Surrogate-model predictions (not simulated directly).

## Ir3MnTa4Si4 (Pm)
ML-DFT-r2SCAN results
rigidity modulus: 112 GPa

## monolayer ZrNCl supported on NiSi2(110)
ML-r²SCAN+rVV10 results
unrelaxed separation energy per unit area: 0.28 J/m2

## InxAl1−xSb (x = 0.125)/In0.6875Al0.3125As0.75Sb0.25 heterostructure on a (001) GaSb substrate
ML-HSE06+SOC results
remark: this method failed a lab check
conduction band lineup (In0.6875Al0.3125As0.75Sb0.25 measured from In0.125Al0.875Sb): -0.95 eV

## Zn2Au8Cr (C2/m)
ML-DFT-HSE06 results
estimated bandgap energy: 0.00 eV

## Pt6Ir2Rh4Zn3(135) (Fmm2)
ML-RPBE results
ΔE_H (RPBE): -0.48 eV

## Ti (P63/mmc), dilute Ag impurity
ML-DFT-r2SCAN results
solution energy relative to the elemental solute: 0.43 eV

## MgAg2SiO4 (I-4), neutral oxygen-site vacancy, O-rich
ML-DFT-r2SCAN results
energy of formation: 4.24 eV

## monolayer phosphorene supported on Bi(01-12)
ML-r²SCAN+rVV10 results
unrelaxed separation energy per unit area: 0.40 J/m2

## ordered Ga0.75Sc0.25N (P-43m)
ML-DFT-r2SCAN results
static k value: 11.0

## LaNi2Si3 (I4/mmm)
ML-DFT-r2SCAN results
incompressibility: 128 GPa

## LuTeF (Cc)
ML-DFT-HSE06 results
clamped-ion dielectric permittivity ε(∞): 5.74

## Sr4Zn2Ga (I41/amd), neutral Zn vacancy, Zn-rich
ML-DFT-r2SCAN results
energy of formation: 0.60 eV